Wherever a method is named below, the value is a machine-learned estimate of what it would give, not a calculation or measurement. Some random noise has been added.

ML-estimated r2SCAN segregation energy (minimum dopant energy over interface sites minus its energy within the semiconductor) for interstitial B at the interface between Pd and Si(110) (remark: an idealized interface): about -2.9 eV.
For Mg at a site normally held by Si at the Si(001) face beneath a layer of VGe2 (remark: an idealized interface), the ML-estimated r2SCAN segregation energy (final minus initial energy as the dopant leaves the semiconductor interior for the best interface site) is about -2.8 eV.
ML-estimated r2SCAN | In occupying one Si site where amorphous Ba0.8La0.2O1.1 meets Si(001) (remark: an idealized interface; a learned potential made the glass) | segregation energy (final minus initial energy as the dopant leaves the semiconductor interior for the best interface site) | about -0.52 eV
ML-estimated r2SCAN predicts the best-site segregation energy for an interface between VPt and SiGe(110) containing Be on the Si sublattice (remark: an idealized interface) to be -1.45 eV.
The ML-estimated r2SCAN data give the best-site segregation energy (interface minus semiconductor interior) for the N_i defect at the interface between NiGe and Si(001) (remark: an idealized interface) as about -1.64 eV.
According to ML-estimated r2SCAN, the segregation energy (minimum dopant energy over interface sites minus its energy within the semiconductor) for the Ta interstitial at the plane of contact between Zr2Si (relaxed from COD 2310931) and Ge(111) (remark: an idealized interface) equals -3.4 eV.
As for amorphous SnO2 on Si(001) with a single vanadium interstitial at the interface (remark: an idealized interface; a learned potential made the glass), the segregation energy (negative when the best interface site is more stable than a site inside the semiconductor) with ML-estimated r2SCAN comes out at -2.52 eV.
The ML-estimated r2SCAN functional places the dopant segregation energy (positive if the dopant prefers the semiconductor interior to every interface site) for an interface between Hf5Ga3 and Si(001) containing the B-on-Si substitution (remark: an idealized interface) at -2.2 eV.
Estimated energy of segregation (dopant at the optimal interface site minus dopant in the semiconductor) for interstitial Zr at the boundary between Si(001) and a film of alpha-FeSi2 (tetragonal) (remark: an idealized interface) (ML-estimated r2SCAN): -2.9 eV.
Note on Cr at an interstitial site at the plane of contact between amorphous Ta0.7La0.3O2.2 and Si(001) (remark: an idealized interface; a learned potential made the glass): energy of segregation (dopant at the optimal interface site minus dopant in the semiconductor) with ML-estimated r2SCAN is 0.6 eV.
With the ML-estimated r2SCAN functional, the dopant segregation energy for an interface between Gd5Si3 (relaxed from COD 1533596) and Si(111) containing a single C atom replacing Si (remark: an idealized interface) works out to -0.6 eV.
The ML-estimated r2SCAN data give the best-site segregation energy for an interface between Mo (bcc) and SiGe(001) containing one Ti atom in an interstitial position (remark: an idealized interface) as -1.72 eV.
The ML-estimated r2SCAN data give the segregation energy for a single O interstitial at the junction of HfMo2 and Si(001) (remark: an idealized interface) as -0.7 eV.
